# Neural-network predictions

ML-r2SCAN meta-GGA gives tetragonal Ti₂CuNiPd (P4̄2m, #111) a shear modulus of 48.9 GPa.

ML-r2SCAN meta-GGA gives a dilute Al impurity in cubic Sn (Fd3̄m, #227) a heat of solution from its element of 0.39 eV.

ML-r2SCAN meta-GGA gives Ba3Pt on amorphous SiO2 (remark: a learned potential made the glass) a unrelaxed work of separation of 2.36 J/m².

ML-r²SCAN+rVV10 predicts that the (100) surface of AgPN2 (I-42d) has an ionization potential of 5.52 eV.